Estimated by a model fitted to DFT

Q: What does surrogate r²SCAN+rVV10 give for P213 PtAl(100) on Pbca HfO2(001) (remark: this method failed a lab check: work of separation)?
A: The work of separation is 1.6 J/m².

Q: What does surrogate r²SCAN+rVV10 give for nickel arsenide (10-10) on top of trigonal germanium dioxide (10-10) (remark: this method failed a lab check: work of separation)?
A: The work of separation is 1.5 J/m².

Task: estimate the surrogate r²SCAN+rVV10 result for cobalt disilicide (111) on top of ScAlN2(110) [wurtzite (10-10)] (remark: this method failed a lab check: work of separation).
Answer: work of separation 1.9 J/m²

Task: estimate the surrogate r²SCAN+rVV10 result for silver zinc tin sulfide (001) on top of arsenic telluride (001).
Answer: work of separation 0.4 J/m²

Q: What does surrogate r²SCAN+rVV10 give for RbLuO2(0001) on top of yttrium phosphate (110)?
A: The work of separation is 0.3 J/m².

Q: What does surrogate r²SCAN+rVV10 give for Fe3Al2Si4(010) on top of cadmium diphosphide (100) (remark: this method failed a lab check: work of separation)?
A: The work of separation is 1.3 J/m².

Task: estimate the surrogate r²SCAN+rVV10 result for Ba3SnO(110) on top of tantalum hemicarbide (01-11).
Answer: work of separation 1.4 J/m²

Q: What does surrogate r²SCAN+rVV10 give for lead bromide (001) on top of indium phosphide (111)B?
A: The work of separation is 0.4 J/m².